# Predictions of a model fitted to DFT for known or invented materials (not calculations)

Task: estimate the ML-r²SCAN+rVV10 with HSE06 band edges result for Ga(010)/SnO2-terminated BaSnO$_3$(001).
Answer: electron barrier -0.29 eV

Task: estimate the ML-r²SCAN+rVV10 with HSE06 band edges result for Zr(0001)/KBr(001).
Answer: electron barrier 1.20 eV

Task: estimate the ML-r²SCAN+rVV10 with HSE06 band edges result for Fe(110)/Si-terminated La$_2$SiO$_5$(010).
Answer: electron barrier 2.02 eV

Task: estimate the ML-r²SCAN+rVV10 with HSE06 band edges result for Pt(111)/NaCl(001).
Answer: electron barrier 3.78 eV

Q: What does ML-r²SCAN+rVV10 with HSE06 band edges give for Ti(0001) on ZnGa2O4(001) (spinel structure)?
A: The electron barrier is 0.25 eV.

Task: estimate the ML-r²SCAN+rVV10 with HSE06 band edges result for V(110)/KCl(001).
Answer: electron barrier 1.43 eV

Task: estimate the ML-r²SCAN+rVV10 with HSE06 band edges result for CuAu(101)/Y$_2$Si$_2$O$_7$(110).
Answer: electron barrier 2.89 eV

Q: What does ML-r²SCAN+rVV10 with HSE06 band edges give for Ag(111) on Si2N2O(010) (sinoite structure)?
A: The electron barrier is 4.32 eV.

Task: estimate the ML-r²SCAN+rVV10 with HSE06 band edges result for Ni(001)/BeAl$_2$O$_4$(101).
Answer: electron barrier 4.55 eV

Task: estimate the ML-r²SCAN+rVV10 with HSE06 band edges result for Hf(0001) on CaTiO3(001) (orthorhombic perovskite structure).
Answer: electron barrier -0.03 eV

Q: What does ML-r²SCAN+rVV10 with HSE06 band edges give for Cr(110)/Hf-terminated SrHfO$_3$(101)?
A: The electron barrier is 2.03 eV.

Task: estimate the ML-r²SCAN+rVV10 with HSE06 band edges result for Hf(0001)/Y$_2$SiO$_5$(−111).
Answer: electron barrier 1.98 eV

Q: What does ML-r²SCAN+rVV10 with HSE06 band edges give for V(110)/layered boron nitride-type BN(0001)?
A: The electron barrier is 2.65 eV.

Task: estimate the ML-r²SCAN+rVV10 with HSE06 band edges result for Ir(111)/Cu$_2$O(111).
Answer: electron barrier 1.15 eV

Q: What does ML-r²SCAN+rVV10 with HSE06 band edges give for Os(0001)/CaMoO$_4$(001)?
A: The electron barrier is 0.90 eV.

Task: estimate the ML-r²SCAN+rVV10 with HSE06 band edges result for Ag(111) on Al2SiO5(001) (andalusite structure).
Answer: electron barrier 3.62 eV

Q: What does ML-r²SCAN+rVV10 with HSE06 band edges give for Sn(100)/Y$_2$SiO$_5$(−111)?
A: The electron barrier is 2.92 eV.

Task: estimate the ML-r²SCAN+rVV10 with HSE06 band edges result for Zn(0001)/InTaO$_4$(010).
Answer: electron barrier 1.69 eV

Task: estimate the ML-r²SCAN+rVV10 with HSE06 band edges result for Fe(110) on SrMoO4(112) (scheelite structure).
Answer: electron barrier 0.84 eV

Task: estimate the ML-r²SCAN+rVV10 with HSE06 band edges result for K(110) on NaCl(001) (rock salt structure).
Answer: electron barrier 0.93 eV

Task: estimate the ML-r²SCAN+rVV10 with HSE06 band edges result for Al(111)/Sr-terminated SrHfO$_3$(101).
Answer: electron barrier 1.46 eV

Task: estimate the ML-r²SCAN+rVV10 with HSE06 band edges result for La(111)/SrO(001).
Answer: electron barrier 0.75 eV

Task: estimate the ML-r²SCAN+rVV10 with HSE06 band edges result for Re(0001)/MgGa$_2$O$_4$(001).
Answer: electron barrier 1.51 eV

Q: What does ML-r²SCAN+rVV10 with HSE06 band edges give for Au(111)/Ta$_3$N$_5$(110)?
A: The electron barrier is 0.63 eV.

Task: estimate the ML-r²SCAN+rVV10 with HSE06 band edges result for Zn(0001)/BeO(10−10).
Answer: electron barrier 4.86 eV

Task: estimate the ML-r²SCAN+rVV10 with HSE06 band edges result for Ir(111)/YF$_3$(111).
Answer: electron barrier 4.87 eV

Task: estimate the ML-r²SCAN+rVV10 with HSE06 band edges result for Ir(111)/Bi$_2$O$_3$(−101).
Answer: electron barrier 1.83 eV

Q: What does ML-r²SCAN+rVV10 with HSE06 band edges give for Rh(111)/Li-terminated LiAlO$_2$(101)?
A: The electron barrier is 3.00 eV.

Q: What does ML-r²SCAN+rVV10 with HSE06 band edges give for CuPd(110) on CaTiO3(001) (orthorhombic perovskite structure)?
A: The electron barrier is 0.56 eV.

Q: What does ML-r²SCAN+rVV10 with HSE06 band edges give for Au(111)/CaZrO$_3$(001)?
A: The electron barrier is 2.66 eV.

Q: What does ML-r²SCAN+rVV10 with HSE06 band edges give for Fe(110)/V$_2$O$_5$(001)?
A: The electron barrier is 0.44 eV.

Q: What does ML-r²SCAN+rVV10 with HSE06 band edges give for Cr(110)/BaF$_2$(110)?
A: The electron barrier is 2.62 eV.